Machine-learning estimates, not calculations

Formula, Theory, Remark, Result
cubic Mo3Ge(100) on top of MgCu2-type YNi2(100), ML-r²SCAN+rVV10, -, work of separation per unit area 4.3 J m⁻²
orthorhombic Pt2Ge3(100) on top of monoclinic BeP2(11-1), ML-r²SCAN+rVV10, this method failed a lab check: work of separation, work of separation per unit area 1.8 J m⁻²
trigonal HfTe2(0001) on top of Cu3Au-type VIr3(111), ML-r²SCAN+rVV10, -, work of separation per unit area 1.2 J m⁻²
C49 HfGe2(010) on top of half-Heusler TaRuSb(110), ML-r²SCAN+rVV10, this method failed a lab check: work of separation, work of separation per unit area 2.7 J m⁻²
cubic HoTl(110) on top of tetragonal Ti3Ge(101), ML-r²SCAN+rVV10, -, work of separation per unit area 2.6 J m⁻²
Cmcm ZrSi(010) on P63/mmc PtSn(10-10), ML-r²SCAN+rVV10, -, work of separation per unit area 1.7 J m⁻²
cubic LaB6(111) on top of hexagonal MoC(10-11), ML-r²SCAN+rVV10, -, work of separation per unit area 2.7 J m⁻²
rutile-type RuO2(100) on top of 2H delafossite AgAlO2(11-20), ML-r²SCAN+rVV10, this method failed a lab check: work of separation, work of separation per unit area 0.9 J m⁻²
hexagonal MgB2(10-11) on top of rhombohedral CuAlO2(11-20), ML-r²SCAN+rVV10, this method failed a lab check: work of separation, work of separation per unit area 1.3 J m⁻²
cubic HoTl(110) on top of cubic TiPtGe(110), ML-r²SCAN+rVV10, this method failed a lab check: work of separation, work of separation per unit area 2.8 J m⁻²
W5Si3-type V5Si3(101) on top of hexagonal Hf(10-10), ML-r²SCAN+rVV10, -, work of separation per unit area 4.5 J m⁻²
body-centered cubic Na(111) on top of cubic LaNi2(111), ML-r²SCAN+rVV10, -, work of separation per unit area 0.9 J m⁻²
Ga(010) on Ca-ended CaTiO3(010) (orthorhombic perovskite structure), ML-r²SCAN+rVV10, this method failed a lab check: a work of adhesion's change between two substrates, interface separation energy 0.9 J m⁻²
tetragonal LaOF(100) on top of orthorhombic LaYO3(100), ML-r²SCAN+rVV10, -, work of separation per unit area 1.3 J m⁻²
tetragonal SrGa4(112) on top of cubic KCl(100), ML-r²SCAN+rVV10, this method failed a lab check: work of separation, work of separation per unit area 0.4 J m⁻²
hexagonal Ta2GaC(0001) on top of 6H SiC(0001)B, ML-r²SCAN+rVV10, this method failed a lab check: work of separation, work of separation per unit area 5.5 J m⁻²
orthorhombic Mo2C(101) on top of tetragonal TaTe4(110), ML-r²SCAN+rVV10, -, work of separation per unit area 2.1 J m⁻²
Cu3Au-type VIr3(100) on top of tetragonal SrS2(001), ML-r²SCAN+rVV10, this method failed a lab check: work of separation, work of separation per unit area 3.3 J m⁻²
α-BaCu2Se2(101) on top of rhombohedral GeSb2Te4(0001), ML-r²SCAN+rVV10, -, work of separation per unit area 0.4 J m⁻²
Fd-3m HfW2(100) on C2/c CaAl4O7(110), ML-r²SCAN+rVV10, this method failed a lab check: work of separation, work of separation per unit area 2.7 J m⁻²
P42/mnm GeO2(100) on Cmce LaOS(201), ML-r²SCAN+rVV10, -, work of separation per unit area 0.9 J m⁻²
Fd-3m YNi2(110) on Pm-3m ScPt(110), ML-r²SCAN+rVV10, -, work of separation per unit area 3 J m⁻²
MgCu2-type YNi2(100) on top of tetragonal Ta5Si3(211), ML-r²SCAN+rVV10, -, work of separation per unit area 3.8 J m⁻²
rhombohedral La2GeI2(0001) on top of cubic SrTiO3(100), ML-r²SCAN+rVV10, -, work of separation per unit area 0.4 J m⁻²